CsNiBr3 (P63/mmc), (21-30) surface, from the bulk band edges; ML-r²SCAN+U; E_vac − E_VBM 6.4 eV
Ta (Im-3m), dilute Sn solute; ML-r2SCAN meta-GGA; ΔH_sol (elemental solute reference) -0.4 eV
TiB/6H-SiC (0001) contact; ML-r²SCAN with HSE06 band edges (remark: this method failed a lab check); ΦBn 0.7 eV
MgScGaTiO6 (P2/m); ML-r2SCAN meta-GGA; estimated electronic band gap 3.4 eV
Cu2ZnSiTeSe3 (Cm), Cu_i diffusion, ion charge: 1, path: the easiest; ML-r²SCAN on a learned potential's paths; diffusion energy barrier 0.2 eV
amorphous Sb18Ge6Se52Te24; ML-r²SCAN+D3 (remark: a learned potential made the glass); formation energy per atom -0.1 eV atom⁻¹
Cr (100)/single-layer BiOBr; ML-r²SCAN+rVV10 with HSE06 band edges (remark: this method failed a lab check); ΦBn -0.7 eV
β-AlIn0.25Ga0.75O3/β-Al1.5In0.25Ga0.25O3 heterostructure, (−201) orientation, at the in-plane lattice constant of β-Al0.25Ga1.75O3; an ML model of a dielectric-dependent hybrid with spin–orbit coupling (remark: this method failed a lab check); ΔEv (first layer relative to the second layer) 0.1 eV
monolayer α-In2Se3 (octahedral In down) on As(01-12); ML-r²SCAN+rVV10 with HSE06 band edges (remark: this method failed a lab check); ΦBn -0.3 eV
LaCuMgSe3 (P2_1/m); ML-r²SCAN+rVV10; mh* 1.0 m0
I41md NbP(001) on P4/nmm BaHI(001); ML-r²SCAN+rVV10 with HSE06 band edges (remark: this method failed a lab check); ΦBn 0.8 eV
K3(MoO3)F (R-3c), (0001) surface, from the bulk band edges; ML-r2SCAN meta-GGA; E_vac − E_VBM 3.0 eV